Estimates for ideal, clean interfaces

{"formula": "Pnma Ca2Si(001) on Pnma BaBr2(100)", "xc": "ML-predicted r2SCAN+rVV10", "work of separation W_sep [J/m²]": 0.56}
{"formula": "TiSe2(0001)/Zr(10-11)", "xc": "ML-predicted r2SCAN+rVV10", "work of separation W_sep [J/m²]": 2.82}